Surrogate-model predictions

## RuAl(110)/W2B(101) stack
estimated r2SCAN+rVV10 results
remark: this method has passed no lab check, and failed one on pairs that react
work of separation W_sep: 4.78 J m-2

## Tl(0001) on Si3N4(10−10) (β-silicon nitride structure)
estimated r2SCAN+rVV10 results
remark: this method failed its lab check
work of separation W_sep: 0.81 J m-2

## Im-3m Cr(100) covered by Fm-3m Ca(110)
estimated r2SCAN+rVV10 results
work of separation W_sep: 1.65 J m-2

## P4/mmm TiAl(110) covered by Fm-3m HfN(100)
estimated r2SCAN+rVV10 results
work of separation W_sep: 2.19 J m-2

## I4/mcm TlInSe2(110) on P-3m1 Sm2O2Se(01-11)
estimated r2SCAN+rVV10 results
work of separation W_sep: 0.47 J m-2

## Fd-3m LaRu2(111) covered by I4/mmm NbPd3(001)
estimated r2SCAN+rVV10 results
work of separation W_sep: 3.32 J m-2

## P4/nmm CaHBr(001) covered by Pm-3m BaNbO3(100)
estimated r2SCAN+rVV10 results
remark: this method failed a lab check: work of separation
work of separation W_sep: 0.58 J m-2

## Pm-3m YMg(111) covered by P-31c Ti3O(0001)
estimated r2SCAN+rVV10 results
work of separation W_sep: 2.94 J m-2

## P-42_1m BaTe3(001) covered by Fm-3m KF(100)
estimated r2SCAN+rVV10 results
work of separation W_sep: 0.19 J m-2

## Pm-3m BaMoO3(100) covered by Pm-3m MgAg(100)
estimated r2SCAN+rVV10 results
work of separation W_sep: 1.67 J m-2

## P63mc Ru7B3(11-20) on P42/mnm IrO2(100)
estimated r2SCAN+rVV10 results
work of separation W_sep: 3.8 J m-2

## Pnma Ca2Ge(001) covered by I-42d CaGeN2(110)
estimated r2SCAN+rVV10 results
work of separation W_sep: 1.32 J m-2

## Mo(110) on YOF(0001) (rhombohedral oxyfluoride structure)
estimated r2SCAN+rVV10 results
remark: this method failed a lab check: a work of adhesion's change between two substrates
work of separation W_sep: 0.6 J m-2

## Fm-3m KI(100) covered by P4/mmm MnGa(001)
estimated r2SCAN+rVV10 results
remark: this method failed a lab check: work of separation
work of separation W_sep: 0.34 J m-2

## Fd-3m SrPd2(111) covered by P6_3/mmc CrSb(0001)
estimated r2SCAN+rVV10 results
work of separation W_sep: 1.71 J m-2

## P6/mmm YSi2(10-10) covered by Pm-3m HoTl(100)
estimated r2SCAN+rVV10 results
work of separation W_sep: 2.61 J m-2

## I4/mmm In(110) on Pnma Co2Si(101)
estimated r2SCAN+rVV10 results
work of separation W_sep: 2.64 J m-2

## Fm-3m Li2S(110) covered by P-43m Cu3TaTe4(100)
estimated r2SCAN+rVV10 results
work of separation W_sep: 0.53 J m-2

## P6_3/mmc Dy(0001) covered by Pm-3n Nb3Ge(100)
estimated r2SCAN+rVV10 results
work of separation W_sep: 3.16 J m-2

## Cr(110) on Mo-ended Mo3Si(110) (A15 structure)
estimated r2SCAN+rVV10 results
remark: this method has passed no lab check, and failed one on pairs that react
work of separation W_sep: 4.49 J m-2

## I-42d CuInS2(110) covered by Pnma LaScO3(001)
estimated r2SCAN+rVV10 results
work of separation W_sep: 1.12 J m-2

## Pbcn CaNb2O6(010) covered by Pnma CaTiO3(001)
estimated r2SCAN+rVV10 results
work of separation W_sep: 1.33 J m-2

## I4_1md NbAs(103) covered by P-62m TaN(10-11)
estimated r2SCAN+rVV10 results
work of separation W_sep: 2.09 J m-2

## I4/mmm Cs2HgO2(101) covered by P6_3/mmc Ru(10-10)
estimated r2SCAN+rVV10 results
remark: this method failed a lab check: work of separation
work of separation W_sep: 1.5 J m-2

## Cmcm FeAl6(100) covered by P4/mmm TiAlN2(110) [rock salt (100)]
estimated r2SCAN+rVV10 results
work of separation W_sep: 1.77 J m-2

## P6_3mc GaN(0001)A covered by P6_3/mmc Zr(0001)
estimated r2SCAN+rVV10 results
remark: this method failed a lab check: work of separation
work of separation W_sep: 4.44 J m-2

## Pm-3m TmIn3(110) on Pnnm In4Te3(010)
estimated r2SCAN+rVV10 results
remark: this method failed a lab check: work of separation
work of separation W_sep: 0.88 J m-2

## Pnma GeS(001) covered by P6_3/mmc AuSn(0001)
estimated r2SCAN+rVV10 results
remark: this method failed a lab check: work of separation
work of separation W_sep: 0.77 J m-2

## P6_3/mmc CaIn2P2(0001) covered by Pm-3m Ni3Si(111)
estimated r2SCAN+rVV10 results
remark: this method failed a lab check: work of separation
work of separation W_sep: 2.39 J m-2

## C2/m AlNbO4(20-1) covered by P4/mmm CoPt(001)
estimated r2SCAN+rVV10 results
remark: this method failed a lab check: work of separation
work of separation W_sep: 0.88 J m-2

## P4/nmm SmSF(001) covered by Pa-3 SrN2O6(100)
estimated r2SCAN+rVV10 results
work of separation W_sep: 0.34 J m-2

## P4_2/mnm GeO2(100) covered by Fm-3m InTe(100)
estimated r2SCAN+rVV10 results
remark: this method failed a lab check: work of separation
work of separation W_sep: 0.52 J m-2